# Learned estimates of DFT results for known or invented materials (not first-principles results)

Compound	Symmetry	Case	Functional	Remark	Result
ZnSeO4	Pma2	-	ML-r2SCAN	without LO-TO splitting	highest-frequency Γ mode without LO–TO splitting 930 cm-1
amorphous Ge$_{32}$Si$_{28}$Te$_{40}$	-	-	ML-r²SCAN+rVV10	a learned potential made the glass	mass per unit volume 4.70 g/cm^3
ReSi on AlN(000-1)	-	-	ML-r2SCAN	-	γ$_{int}$ 2.26 J m-2
Rh3SnSb	P-6m2	(11-20) surface	ML-RPBE	-	RPBE adsorption energy of H -0.51 eV
MgSn5	C2/m	-	ML-r2SCAN	-	estimated energy gap 0.00 eV
junction between InAs and Cd$_{0.8125}$Mg$_{0.1875}$S$_{0.8125}$Te$_{0.1875}$ grown on InP(110)	-	-	ML-HSE06 with spin–orbit coupling	this method failed a lab check	conduction-band edge of Cd$_{0.8125}$Mg$_{0.1875}$S$_{0.8125}$Te$_{0.1875}$ above that of InAs 0.37 eV
FeVO$_{3}$	R3c, no. 161	-	ML-HSE06, on the structure from r²SCAN+U	-	ion-clamped dielectric constant 6.63
BaFeSeF (110) surface	Cmme, no. 67	from the bulk band edges	ML-r2SCAN	-	ionization energy 2.91 eV